Q: What does ML-r²SCAN give for HfMoCo2 [P2_1/m]?
A: The reflectivity at 650 nm is 59.6 %.

Task: estimate the ML-r²SCAN result for LiBi4 [P2_1/c].
Answer: reflectivity at 650 nm 62.4 %

Task: estimate the ML-r²SCAN result for ScZr2 [P6/mmm].
Answer: reflectivity at 650 nm 55.1 %

Task: estimate the ML-r²SCAN result for La2Ni4BeAs3 [P-4m2].
Answer: reflectivity at 650 nm 45.3 %

Task: estimate the ML-r²SCAN result for Rh3Pd7Si4 [C2/m].
Answer: reflectivity at 650 nm 58.3 %

Task: estimate the ML-r²SCAN result for LaY4Mg5 [P4/mmm].
Answer: reflectivity at 650 nm 56.1 %

Q: What does ML-r²SCAN give for BaY2Zr4Ir3Pd [P4/mbm]?
A: The reflectivity at 650 nm is 49.5 %.

Task: estimate the ML-r2SCAN+rVV10 result for Mg3As6Pd10Ru3 [P4/m].
Answer: reflectivity at 650 nm 54.5 %

Q: What does ML-r²SCAN give for MgZn8Ag4AsPt [P31m]?
A: The reflectivity at 650 nm is 66.1 %.

Q: What does ML-r²SCAN give for SrCuSb2O5 [P4/mbm]?
A: The reflectivity at 650 nm is 14.2 %.

Q: What does ML-r²SCAN give for Cu4Zn3 [I4/mmm]?
A: The reflectivity at 650 nm is 93.0 %.

Task: estimate the ML-r²SCAN result for CoAl5 [Cmmm].
Answer: reflectivity at 650 nm 64.8 %

Task: estimate the ML-r²SCAN result for Cu2TiZn [P4/mmm].
Answer: reflectivity at 650 nm 50.4 %

Q: What does ML-r²SCAN give for Pd5FeIn2 [Pbam]?
A: The reflectivity at 650 nm is 65.5 %.

Q: What does ML-r²SCAN give for Sc6Si2BiSe3 [C2/m]?
A: The reflectivity at 650 nm is 43.2 %.

Task: estimate the ML-r²SCAN result for Ti2AgAu6 [C2/m].
Answer: reflectivity at 650 nm 51.5 %

Task: estimate the ML-r²SCAN result for Ni2ZnLa2 [P4/mbm].
Answer: reflectivity at 650 nm 60.7 %

Q: What does ML-r²SCAN give for SrCa3Ni [P-1]?
A: The reflectivity at 650 nm is 65.9 %.

Task: estimate the ML-r²SCAN result for La2Co3MgSb4 [P-4m2].
Answer: reflectivity at 650 nm 45.2 %

Task: estimate the ML-r²SCAN result for PtAu5As6 [C2/m].
Answer: reflectivity at 650 nm 70.4 %

Task: estimate the ML-r²SCAN result for ZrPdGe2 [P4/mmm].
Answer: reflectivity at 650 nm 58.5 %

Q: What does ML-r2SCAN+rVV10 give for Si3Ni7Bi6Ir3Pd3Pb3 [R3m]?
A: The reflectivity at 650 nm is 56.3 %.

Task: estimate the ML-r²SCAN result for Fr9Cd4Ag2F18 [I4/mmm].
Answer: reflectivity at 650 nm 6.1 %

Task: estimate the ML-r²SCAN result for LaCuIn5 [Pmn21].
Answer: reflectivity at 650 nm 72.8 %

Q: What does ML-r²SCAN give for Mg4Ru2Sn5 [P2/m]?
A: The reflectivity at 650 nm is 65.2 %.

Task: estimate the ML-r²SCAN result for Ca3Zn2Sc [Cmmm].
Answer: reflectivity at 650 nm 59.6 %

Q: What does ML-r²SCAN give for LaWSeO [P4/nmm]?
A: The reflectivity at 650 nm is 32.0 %.

Task: estimate the ML-r²SCAN result for La3Rh2PdIn3 [P-62m].
Answer: reflectivity at 650 nm 52.4 %

Task: estimate the ML-r²SCAN result for La2Au4ZnGe3 [I-43m].
Answer: reflectivity at 650 nm 50.8 %

Task: estimate the ML-r2SCAN+rVV10 result for Tl5Nb3Se6 [Pmm2].
Answer: reflectivity at 650 nm 41.0 %

Q: What does ML-r²SCAN give for Sr4PtCu3 [Pmm2]?
A: The reflectivity at 650 nm is 53.2 %.

Q: What does ML-r²SCAN give for YZn12 [I4/mmm]?
A: The reflectivity at 650 nm is 62.0 %.